Task: estimate the ML-r2SCAN shifted to the HSE06 gap result for Sc7In24SbS48 (space group R3).
Answer: direct-transition absorption onset at α = 1 × 10⁴ cm⁻¹ 2.08 eV

Q: What does ML-r²SCAN give for PuCrS2 (space group Pnnm)?
A: The elastic tensor component C66 is 48.6 GPa.

Task: estimate the ML-r2SCAN with spin–orbit coupling result for Mg2O(WO4) (space group Cm).
Answer: hole-band spin splitting 4.03 meV

Q: What does ML-r²SCAN give for Ni19Si12 (space group C2)?
A: The interband imaginary permittivity ε″ at 1.5 eV is 24.0.

Task: estimate the ML-r2SCAN shifted to the HSE06 gap result for Ba3LaTa3O12 (space group R3m).
Answer: theoretical maximum power conversion efficiency of a 0.5 μm thick solar cell from direct absorption 0.0 %

Q: What does ML-r²SCAN give for Ti2Pt2Au (space group P4/mbm)?
A: The ρ × λ (best axis) is 10.3 ×10⁻¹⁶ Ω m².

Q: What does ML-r²SCAN give for SrCo3Hf3As4 (space group P-6m2)?
A: The mass density is 9.4 g/cm^3.

Q: What does ML-r²SCAN give for Ca2AuSn3 (space group P6_3/mmc)?
A: The interband imaginary permittivity ε″ at 1 eV is 18.1.

Q: What does ML-r²SCAN give for MgZn2O3 (space group R3c) (300 K)?
A: The percentage of κ_lat carried by phonon coherences is 0.8.

Q: What does ML-r²SCAN give for Nb2Ni5AlB2 (space group P3)?
A: The mean ε2 over 800–2500 nm (interband only, no Drude term) is 39.4.

Q: What does ML-r2SCAN+rVV10 give for Na2TlInCl6 (space group R-3)?
A: The predicted band gap including spin-orbit coupling is 3.63 eV.

Q: What does ML-r²SCAN give for CuV2As3 (space group Imm2)?
A: The interband imaginary permittivity ε″ at 1 eV is 25.2.

Task: estimate the ML-r²SCAN result for Sr4Cu3 (space group I4/mmm).
Answer: first (lowest) plasmon energy 8.1 eV

Task: estimate the ML-HSE result for Ba2GeO2S2 (space group P2_1/m).
Answer: αel 18.3 Å³ per formula unit

Q: What does ML-r2SCAN+rVV10 give for AgIBr6 (space group C2/m)?
A: The mass density is 4.61 g/cm^3.

Q: What does ML-r2SCAN+U give for NiCF6 (space group P-31c)?
A: The universal anisotropy index A^U is 0.74.

Task: estimate the ML-r²SCAN result for CaRuGe3 (space group P2/m).
Answer: first (lowest) plasmon energy 16.5 eV

Q: What does ML-r²SCAN give for EuNi2P4 (space group I4/mmm)?
A: The Drude plasma energy (maximum over directions) is 3.07 eV.

Task: estimate the ML-r²SCAN result for Ca2MgPt4Si3 (space group P-4m2).
Answer: optical reflectivity R at 650 nm 63.0 %

Q: What does ML-r²SCAN give for AuSi2 (space group C2/m)?
A: The elastic tensor component C33 is 175 GPa.

Q: What does ML-r2SCAN+U shifted to the HSE06 gap give for ZnV2O2(CuO3) (space group Pbam)?
A: The direct-transition absorption onset at α = 1 × 10⁴ cm⁻¹ is 1.93 eV.

Q: What does ML-r2SCAN+rVV10 give for Sr3Sb2P (space group P-62m) (at 300 K)?
A: The thermal diffusivity α (lattice only) is 2.23 mm²/s.

Q: What does ML-r2SCAN+U shifted to the HSE06 gap give for YAlF5 (space group C2/c)?
A: The static electronic birefringence is 0.052.

Task: estimate the ML-r²SCAN result for PdPrV4 (space group P-3m1) (remark: 4f moments left out).
Answer: maximum on-site magnetic moment 1.44 μ_B